Machine-learning estimates, not calculations

zinc-blende ZnS (space group F-43m, no. 216), migration of the Cu_Zn–V_Zn pair, q=-1; ML-r2SCAN; migration barrier: 1.37 eV
ordered crystalline IGZO (space group P2/m, no. 10), migration of the Mn interstitial, q=0; ML-predicted r2SCAN; migration barrier: 0.45 eV
Cu2O (space group Pn-3m), Co migration by the interstitial mechanism, cuprite, charge +1; surrogate HSE06; migration barrier: 0.59 eV
rutile titania (space group P4_2/mnm, no. 136), migration of the Pt interstitial, q=+4; ML-HSE06; migration barrier: 1.79 eV
ordered zinc-blende In0.5Ga0.5As (space group P-4m2, no. 115), migration of the Bi interstitial, q=+3; ML-estimated r2SCAN; migration barrier: 1.17 eV
zinc-blende gallium antimonide (space group F-43m, no. 216), migration of the Zr_Ga–V_Ga pair, q=-4; ML-estimated HSE06; migration barrier: 2.1 eV
SiC (space group F-43m), N migration by the interstitial mechanism, 3C, charge -1; ML-estimated HSE06; migration barrier: 2.47 eV
rhombohedral yttrium oxyfluoride (space group R-3m, no. 166), migration of the Sn interstitial, q=0; ML-estimated r2SCAN; migration barrier: 1.49 eV